Crystal  Symmetry  Case  Method  E_f (close antisite pair) [eV]
magnesium rhodium fluoride (MgRhF6)  R-3  magnesium–rhodium anti-site defect pair, charge: 0  ML-DFT-r2SCAN  2.20
indium lanthanum selenide (InLa3Se2)  P6_3/mmc  lanthanum–indium anti-site defect pair, charge: 0  ML-DFT-r2SCAN  2.89
Ga1 Ge1 Sb1  P3m1  gallium–germanium anti-site defect pair, charge: 0  ML-DFT-r2SCAN  0.06
intermetallic ZnIn4Ga3  C2/m  gallium–indium anti-site defect pair, charge: 0  ML-DFT-r2SCAN  0.04
Ru2FeIn  Fm-3m  In and Fe on each other's sites, charge: 0  ML-DFT-r2SCAN  0.19
barium orthostannate  I4/mmm  barium–tin anti-site defect pair, charge: 0  ML-DFT-r2SCAN  6.67
ZrSc7N8  Fm-3m  Sc and Zr on each other's sites, charge: 0  ML-DFT-r2SCAN  -0.07
iron aluminum silicide (Fe3Al2Si3)  P-1  aluminum–silicon anti-site defect pair, charge: 0  ML-DFT-r2SCAN  0.29
scandium manganese silicide (Sc2MnSi2)  C2/m  manganese–silicon anti-site defect pair, charge: 0  ML-DFT-r2SCAN  2.01
lanthanum aluminum silicide (LaAl2Si2)  P-3m1  aluminum–silicon anti-site defect pair, charge: 0  ML-DFT-r2SCAN  1.45
beryllium gallium silver sulfide (Be4Ga4Ag2S11)  P1  silver–beryllium anti-site defect pair, charge: 0  ML-DFT-r2SCAN  0.66
Cu2 F1 O4 P1  C2/c  fluorine–oxygen anti-site defect pair, charge: 0  ML-DFT-r2SCAN  1.37
cadmium sulfide  F-43m  cadmium–sulfur anti-site defect pair, charge: 0  ML-r2SCAN+rVV10  6.21
Al1 B2 Ba2 F14 Li1  R3  lithium–barium anti-site defect pair, charge: 0  ML-DFT-r2SCAN  1.96
Cu7Ag  Fm-3m  Ag and Cu on each other's sites, charge: 0  ML-DFT-r2SCAN  -0.14
magnesium scandium copper germanide (Mg4Sc2Cu3Ge5)  Pm  magnesium–scandium anti-site defect pair, charge: 0  ML-DFT-r2SCAN  0.44
Ac4 Ag2 S1 Te4  R-3m  actinium–tellurium anti-site defect pair, charge: 0  ML-r2SCAN+rVV10  5.72
manganese silicide (MnSi6)  Cmcm  silicon–manganese anti-site defect pair, charge: 0  ML-DFT-r2SCAN  2.43
intermetallic SrAu4In6  I-42m  strontium–gold anti-site defect pair, charge: 0  ML-DFT-r2SCAN  2.30
intermetallic VCr3  Pm-3m  chromium–vanadium anti-site defect pair, charge: 0  ML-DFT-r2SCAN  0.51
MgBe5  P6/mmm  Mg and Be on each other's sites, charge: 0  ML-DFT-r2SCAN  2.10
iron oxyfluoride  P4/nmm  fluorine–oxygen anti-site defect pair, charge: 0  ML-DFT-r2SCAN  0.65
cobalt chromate  P2/c  cobalt–chromium anti-site defect pair, charge: 0  ML-DFT-r2SCAN  0.59
niobium silicide (Nb3Si)  P4_2/n  niobium–silicon anti-site defect pair, charge: 0  ML-DFT-r2SCAN  3.29